Estimates, from a fitted model

Columns: ML-estimated Vickers hardness [GPa]; ML-estimated atomic volume [Å³]; ML-estimated formation enthalpy [eV/atom]
DyNbCo11 = 4.99, 12.85, -0.11
V0.87CoSb0.85As0.15 = 6.5, 15.96, -0.28
orthorhombic Y0.05W0.95B (Cmcm, #63) = 32.6, 10.63, -0.39
hexagonal InN0.98Ni0.02 (P63mc, #186) = 8.2, 15.32, -0.10
Ti0.88V0.12C = 31.7, 10.28, -0.92
tetragonal BaAg11 (I41/amd, #141) = 1.89, 19.42, -0.09
PrSn2Al2 = 2.78, 25.4, -0.48
Dy4Ni16.6In14.4 = 4.71, 17.07, -0.37
Pd0.96Ni0.001Pt0.019Bi1.02Ag0.03Se0.94S0.02 = 2.77, 22.3, -0.38
Zr0.9187Ti0.1373Fe1.839Mo0.105 = 9.7, 14.75, -0.25
Ta7Mo3B8 = 26.5, 11.56, -0.73
LaDy2NbO7 = 8.0, 13.78, -3.64
HfC2 = 17.9, 11.00, -0.48
Mg3In2Ga2Hg8Te17 = 1.07, 32.3, -0.40
Sn0.98TePb0.02 = 0.51, 31.7, -0.31
Co0.7Cr1.3FeGe = 6.0, 12.08, -0.15